Rough figures, taken from calculations and perturbed at random

{"formula": "wurtzite GaN", "case": "Al replacing a Ga atom next to a Ga vacancy", "xc": "approximate HSE06", "energy of the -2/-3 transition above the valence band top [eV]": 2.16}
{"formula": "HfO2", "sg": "Pca21", "case": "first-neighbour pair formed by the V_O defect and the Y-on-Hf substitution", "xc": "approximate HSE06", "(+1/0) level measured from the valence band maximum [eV]": 3.75}
{"formula": "Hf0.5Zr0.5O2 in hafnia's polar orthorhombic form, with Hf and Zr in alternate (001) planes", "case": "gallium at a hafnium site next to titanium on the hafnium site", "xc": "approximate HSE06", "remark": "the host may rearrange around Ga_Hf–Ti_Hf(+1)", "transition level above valence band (+1/0) [eV]": 0.48}
{"formula": "diamond cubic Si", "sg": "Fd-3m", "case": "C interstitial beside substitutional Sn on the Si sublattice", "xc": "approximate HSE06", "binding energy (attraction positive) for Sn_Si(0) + C_i(-1) → Sn_Si–C_i(-1) [eV]": 0.17}
{"formula": "α-Al2O3", "case": "Y occupying one Al site immediately neighbouring Ti occupying one Al site", "xc": "approximate HSE06", "0/-1 level, VBM-referenced [eV]": 6.26}
{"formula": "diamond-cubic Ge", "case": "Sn at a site normally held by Ge directly beside Al at a site normally held by Ge", "xc": "approximate HSE06", "binding energy (positive if they attract) (Al_Ge(-1) + Sn_Ge(0) → Al_Ge–Sn_Ge(-1)) [eV]": 0.19}
{"formula": "4H-SiC", "case": "Cl atom occupying a C site paired with P at a C site", "xc": "approximate HSE06", "binding energy for Cl_C(+1) + P_C(+1) → Cl_C–P_C(+2) [eV]": -0.57}
{"formula": "α-quartz GeO2", "sg": "P3121", "case": "nearest-neighbour configuration of the N-on-O substitution and a single Al atom replacing Ge", "xc": "approximate HSE06", "stabilization energy of the pair in Al_Ge(0) + N_O(0) → Al_Ge–N_O(0) [eV]": 1.74}
{"formula": "β-Ga2O3", "sg": "C2/m", "case": "Mg_Ga-S_O pair", "xc": "approximate HSE06", "remark": "Mg_Ga–S_O(+5) has rearranged away from the named sites; Mg_Ga–S_O(+5) may not be converged; S_O(+4) may not be converged; the host may rearrange around S_O(+4)", "binding energy evaluated at the host's own trapped hole's level [eV]": 3.43}
{"formula": "bixbyite In2O3", "case": "complex of a Hf_In substitution and zinc replacing an indium atom", "xc": "approximate HSE06", "transition level above valence band (+1/0) [eV]": 0.21}
{"formula": "quartz (SiO2)", "sg": "P3221", "case": "Zr occupying one Si site adjacent to Hf occupying one Si site", "xc": "approximate HSE06", "ε(0/-1) referenced to the valence band edge [eV]": 6.48}
{"formula": "monoclinic ZrO2", "case": "single Nb atom replacing Zr immediately neighbouring H at an interstitial site", "xc": "approximate HSE06", "transition level above valence band (0/-1) [eV]": 4.33}
{"formula": "A-La2O3", "case": "complex of a F_O substitution and germanium at a lanthanum site", "xc": "approximate HSE06", "binding energy (positive if they attract) (F_O(+1) + Ge_La(+1) → F_O–Ge_La(+2)) [eV]": 0.32}
{"formula": "zircon-type HfSiO4", "case": "P substituting for Si and La on the Hf sublattice on neighbouring sites", "xc": "approximate HSE06", "transition level above valence band (+1/0) [eV]": 0.34}
{"formula": "diamond", "case": "B occupying one C site adjacent to N substituting for C", "xc": "approximate HSE06", "Fermi-level-dependent binding energy at the conduction band's bottom [eV]": -0.09}
{"formula": "cubic Y2O3", "case": "F on O's site next to Si on Y's site", "xc": "approximate HSE06", "transition level above valence band (-1/-2) [eV]": 5.33}